| Compound | Symmetry | Case | Theory | Remark | Result |
|---|---|---|---|---|---|
| interface of ZnTe with Al0.5625Ga0.4375As0.4375Sb0.5625 (substrate: ZnTe(001)) | - | - | ML-HSE06+SOC | this method failed a lab check | E_c(second layer) - E_c(first layer) -0.41 eV |
| Pt2Si/c-BN(001) metal-semiconductor junction | - | - | ML-r²SCAN | - | interfacial energy per unit area (γ_int) 4.19 J/m^2 |
| CaZnIn5 | P4/mmm, #123 | - | ML-r²SCAN | - | plasma energy ħω_p 6.64 eV |
| Ba2ScHO3 | P21, #4 | neutral Sc monovacancy, Sc-rich | ML-r²SCAN | - | defect formation enthalpy ΔH_f 10.47 eV |
| interface of Hg0.1875Zn0.25Cd0.4375Mg0.125Te with CdTe (substrate: CdTe(001)) | - | - | ML-HSE06+SOC | this method failed a lab check | E_c(second layer) - E_c(first layer) 0.07 eV |
| CuMg2InS4 | I-42m, #121 | substitutional Ni on the Mg site | ML-HSE | further charges may be stable | charge-state transition level (0/1−) referenced to the VBM 1.96 eV |
| bilayer Cu4Co2TiSe12 | - | - | ML-r2SCAN+rVV10 | this method failed a lab check | work of separation 0.447 J/m^2 |
| interface of In0.125Ga0.875As0.8125P0.1875 with AlxGa1−xSb (x = 0.125) (substrate: In0.625Ga0.375As0.4375P0.5625(001)) | - | - | ML-HSE06+SOC | this method failed a lab check | E_c(second layer) - E_c(first layer) 0.51 eV |
| LiLaO3 | R-3, #148 | - | ML-r2SCAN+rVV10 | - | incompressibility 89 GPa |
| BaSr2Nb3InBi2O18 | Pc, #7 | - | ML-r²SCAN | - | incompressibility 102 GPa |
| Cu3Mg7 | Im-3m | (110) surface | ML-r²SCAN | - | E_vac − E_F 3.77 eV |
| Y3FeAl3Si2 | P-62m | - | ML-r²SCAN | - | incompressibility 92 GPa |